Crystal; Symmetry; Method; Imaginary part of the dielectric function at 633 nm
CoCu9Au6N2; Imm2; ML-r2SCAN meta-GGA; 17.5
ScNi2C2; P4/nmm; ML-r2SCAN meta-GGA; 16.8
tetragonal RhCo2Os4; I4/mmm, tetragonal; ML-r2SCAN meta-GGA; 41.5
rhombohedral ZnPaMn2; R-3m, rhombohedral; ML-r2SCAN meta-GGA; 25.7
MgCoSi3GePd6; I4/mmm; ML-r2SCAN meta-GGA; 21.2
Pb3AlB8; P6/mmm; ML-r2SCAN meta-GGA; 12.0
hexagonal SnTaNi6; P-6m2, hexagonal; ML-r2SCAN meta-GGA; 30.8
tetragonal YCuAgSi2; I-4m2, tetragonal; ML-r2SCAN meta-GGA; 15.4
Mg12ZnSn3Pd5Au10; Pmmm; ML-r2SCAN meta-GGA; 12.9
MoPt5; R-3c; ML-r2SCAN meta-GGA; 36.0
Sc2Si; R-3; ML-r2SCAN meta-GGA; 18.8
orthorhombic Zr3Al8; Immm, orthorhombic; ML-r2SCAN meta-GGA; 24.7
Zr2CoRh; P4/mmm; ML-r2SCAN meta-GGA; 15.9
hexagonal YPd3Ge2; P6_3/mmc, hexagonal; ML-r2SCAN meta-GGA; 10.8
VRuIr; Imma; ML-r2SCAN meta-GGA; 49.0
SrCuAgSi2; I-4m2; ML-r2SCAN meta-GGA; 7.9
tetragonal Rh12ZnBi3; P4/mmm, tetragonal; ML-r2SCAN meta-GGA; 39.4
monoclinic AgGe5Ir7Pd4; Pm, monoclinic; ML-r2SCAN meta-GGA; 22.7
rhombohedral Y2Pt3Ru; R-3m, rhombohedral; ML-r2SCAN meta-GGA; 26.7
orthorhombic BiN3; Pmm2, orthorhombic; ML-r2SCAN+rVV10; 7.8
rhombohedral Hf13Al4Sn4Au; R3, rhombohedral; ML-r2SCAN meta-GGA; 19.9
orthorhombic Zr5NbAl9Cu2Pt2; Amm2, orthorhombic; ML-r2SCAN meta-GGA; 23.9
Ti4TaMn5; R3m; ML-r2SCAN meta-GGA; 22.3
orthorhombic La2Pd5Li5; Pmmm, orthorhombic; ML-r2SCAN meta-GGA; 13.4
Sc3Ru2NiGa3; P-62m; ML-r2SCAN meta-GGA; 17.3
monoclinic NiIrZn; C2/m, monoclinic; ML-r2SCAN meta-GGA; 26.6
hexagonal La2Au3Ga6; P-62m, hexagonal; ML-r2SCAN meta-GGA; 19.9
orthorhombic Sr2Sn3; Cmce, orthorhombic; ML-r2SCAN meta-GGA; 20.8
Sr2Pd4Zn5; Fmmm; ML-r2SCAN meta-GGA; 11.5
orthorhombic MgIr3Y4; Cmcm, orthorhombic; ML-r2SCAN meta-GGA; 16.9
cubic Sn6Mg23; Fm-3m, cubic; ML-r2SCAN meta-GGA; 31.7
LaCuAuSi2; I-4m2; ML-r2SCAN meta-GGA; 16.6